YAl7N8 (Cm)
functional: ML-r²SCAN
static k value: 9.7

Mg4 Pt3 Se1(102) slab (No. 123)
functional: ML-r²SCAN
work function Φ: 4.01 eV

NbRuSb(110)/RuS2(100) stack, coincidence cell 2
functional: ML-r²SCAN+rVV10 with HSE06 band edges
valence band offset of NbRuSb with respect to RuS2: 1.08 eV

amorphous SiO2/HfO2 with an oxide layer of 50% Mo and 50% Tl
functional: ML-r²SCAN
remark: a learned potential made the glass; this method failed a lab check; the HfO2 is largely crystalline
V_th shift: -0.777 V

La1 S3 Sb1 (No. 13)
functional: ML-r²SCAN+rVV10
K_0: 42.5 GPa

ZrW2(100)/SrCaGe(001) interface
functional: ML-r²SCAN+rVV10
remark: this method failed a lab check
ideal work of separation (W_sep): 2.44 J m⁻²

barium zirconate (No. 140), N-on-O substitution (N_O)
functional: ML-HSE06
remark: further charges may be stable
(-/0) thermodynamic transition level above the valence band edge: 1.88 eV

TiAl(101)/orthorhombic perovskite-structured YAlO3(010)
functional: ML-r²SCAN+rVV10 with HSE06 band edges
φ_Bn: 3.35 eV

CdGeAs2(110)/ZnTe(110) stack
functional: ML-r²SCAN+rVV10 with HSE06 band edges
valence band offset of CdGeAs2 with respect to ZnTe: 0.34 eV

Sr2Nb2O7(010)/LiAlSi(100) stack
functional: ML-r²SCAN+rVV10 with HSE06 band edges
valence band offset of Sr2Nb2O7 with respect to LiAlSi: -3.87 eV

a-Te-Sb-As-P (23 at.% Sb, 20 at.% As and 6 at.% P, balance Te)
functional: ML-r²SCAN+rVV10
remark: a learned potential made the glass
volumetric mass density: 5.57 g/cm3

Au(100)/ML PtSe2 contact
functional: ML-r²SCAN+rVV10 with HSE06 band edges
remark: this method failed a lab check
φ_Bn: 0.86 eV